Machine-learning estimates, not calculations

With ML-estimated HSE06, we obtain for S on O's site next to Zn on Si's site in α-quartz SiO2 a complex binding energy, S_O(+1) + Zn_Si(+1) → S_O–Zn_Si(+2) of 5.92 eV.
Calculations on a complex of Al at a site normally held by Ge and Sn occupying one Ge site at nearest-neighbour separation in rutile GeO2 with ML-estimated HSE06 yield a binding energy (positive if they attract) (between neutral defects) of 0.05 eV.
Calculations on the 1NN complex of a single Zr atom replacing Hf with H at an interstitial site in monoclinic HfO2 in P21/c with ML-predicted HSE06 yield a E_B (neutral) of 0.21 eV.
Calculations on interstitial Na immediately neighbouring a single Be atom replacing Ga in wurtzite GaN with ML-estimated HSE06 yield a binding energy (positive if they attract) (Be_Ga(-1) + Na_i(+1) → Be_Ga–Na_i(0)) of 0.85 eV.
With estimated HSE06, we obtain for Hf on Mo's site next to Sr on Mo's site in molybdenite (MoS2) in P63/mmc a complex binding energy, Hf_Mo(-1) + Sr_Mo(-1) → Hf_Mo–Sr_Mo(-2) of 0.46 eV.
Calculations on F on O's site next to interstitial K in orthorhombic Si2N2O with ML-estimated HSE06 yield a binding energy (positive if they attract) (between neutral defects) of 4.3 eV.
Calculations on the first-neighbour pair formed by a single Mg atom replacing Al and one Mg atom in place of a host Al atom in α-Al2O3 with estimated HSE06 yield a binding energy evaluated at mid-gap of -0.51 eV.
Calculations on substitutional Al on the Si sublattice paired with Bi in place of one C atom in 4H-SiC with ML-estimated HSE06 yield an energy released by the reaction Al_Si(-1) + Bi_C(+1) → Al_Si–Bi_C(0) of 0.77 eV.